Machine-learning estimates, not calculations

According to estimated r²SCAN+rVV10, tetragonal Pt2Si(101)/cubic ScAs(100) has a W_sep of 1.81 J m⁻².